cubic CdSe (100)/rhombohedral Ba₂NF (101̄4); ML-r2SCAN+rVV10 (remark: this method failed a lab check); ideal work of separation 1.06 J/m²
pyrochlore Mn₂Lu₂O₇; ML-r2SCAN+U; predicted VBM–CBM gap 1.74 eV
Rb₂FeB₂O₆ [C2/m]; ML-r2SCAN and HSE06; high-frequency dielectric constant 4.30
SnBe₃Mg₂Ge₄P₁₀ [P6₃mc]; ML-r2SCAN; high-frequency dielectric constant 10.0
Fd-3m NdPt2(110) on P63mc GaN(10-10); ML-r2SCAN+rVV10 with HSE06 band edges (remark: this method failed a lab check; 4f levels left out); φ_Bn 1.30 eV
BiK₃Te₄ [R3m]; ML-HSE06; predicted VBM–CBM gap 0.58 eV
Ag(111) on BeAl2O4(101) (olivine structure); ML-r2SCAN+rVV10 with HSE06 band edges; φ_Bn 4.83 eV
InCa₂Cl₅ [P2₁/c]; ML-r2SCAN and r2SCAN+rVV10; static dielectric constant ε_0 15.0
amorphous Y0.7Si0.3O1.65 on InSb; ML-r2SCAN with hybrid band edges (remark: a learned potential made the glass; this method failed a lab check); electron barrier height 3.58 eV
ZnSiAsP [Cc]; ML-r2SCAN; electron effective mass m* 0.37 m0
GaZrMg₁₄ [Amm2]; ML-r2SCAN; bulk modulus B_0 43.6 GPa
C₈H₁₀KNO₆S [P1̄]; ML-r2SCAN+rVV10; effective mass of holes 12.6 m0
monoclinic Cu₂SnS₃ (010)/orthorhombic Mg₂SiO₄ (100); ML-r2SCAN+rVV10 (remark: this method failed a lab check); ideal work of separation 0.78 J/m²
ZrSiS/1L ZrS₃ junction; ML-r2SCAN+rVV10; W_ad (unrelaxed) 0.31 J/m²
La2Hf2MgAg2 [P4mm]; ML-r2SCAN; ΔE_f -0.07 eV per atom
BeV₂Ge₃ [C222₁], (010) surface plane; ML-r2SCAN; E_vac − E_F 4.28 eV
Rh (001)/antifluorite-structured Li₂O (110) interface; ML-r2SCAN+rVV10 (remark: this method failed a lab check); ideal work of separation 1.56 J/m²
Ca2PtSi3 [P6/mmm], (20-21) surface; ML-r2SCAN; surface energy σ 1.11 J/m²
HgSrRhS₃ [Pnma], T = 300 K; ML-r2SCAN+rVV10; isotope-pure lattice thermal conductivity (LTC) 1.19 W/(m·K)
Zn₂CsGeP₃ [R3m], antimony at the germanium position (SbGe); ML-r2SCAN+rVV10 with HSE06 band edges (remark: further charges may be stable); (+/0) charge transition level above the VBM 0.38 eV
Sr0.5Ca0.5HfO3/Y0.5Bi0.5Ga0.75Lu0.25O3 on SrSn0.75Ti0.25O3(001); an ML model of a dielectric-dependent hybrid with spin–orbit coupling (remark: this method failed a lab check); valence band offset E_v(Sr₀.₅Ca₀.₅HfO₃) − E_v(Y₀.₅Bi₀.₅Ga₀.₇₅Lu₀.₂₅O₃) -1.34 eV
CaZrO₃/KTaO₃ interface, (001) orientation, at the in-plane lattice constant of NaTa₀.₇₅Nb₀.₂₅O₃; an ML model of a dielectric-dependent hybrid with spin–orbit coupling (remark: this method failed a lab check); conduction band offset E_c(KTaO₃) − E_c(CaZrO₃) -2.27 eV
LiZr3O [Pbam]; ML-r2SCAN; shear modulus G 54 GPa
Ca9NiTe2C3O22 [P-1]; ML-r2SCAN (remark: without LO-TO splitting); top zone-centre optical mode 1428 cm-1
hexagonal Er (0001)/cubic ZnS (110) Schottky contact; ML-r2SCAN+rVV10 with HSE06 band edges (remark: this method failed a lab check; 4f levels left out); φ_Bn 0.96 eV
ZnSi2PN5 [C2], (100) surface, from the bulk band edges; ML-r2SCAN; E_vac − E_VBM 6.14 eV
amorphous Se77La23 oxynitride with 28% N; ML-r2SCAN (remark: a learned potential made the glass); predicted bandgap energy with band tails included 2.45 eV
CuCrP2S6 [C2], (001) surface; ML-r2SCAN+rVV10; E_vac − E_VBM 5.82 eV
Ca₂GeP₂ [P2₁/c]; ML-r2SCAN; high-frequency dielectric constant 10.0
Zn₂CO₄ [R3̄], (112̄0) surface plane, from the bulk band edges; ML-HSE06; E_vac − E_VBM 8.61 eV
Mg (0001)/C40-structured TaSi₂ (101̄1) interface; ML-r2SCAN+rVV10 (remark: this method failed a lab check); ideal work of separation 2.01 J/m²
Nb₄P₂S₂₁ [C2], (103̄) surface plane, from the bulk band edges; ML-HSE06; E_vac − E_VBM 6.02 eV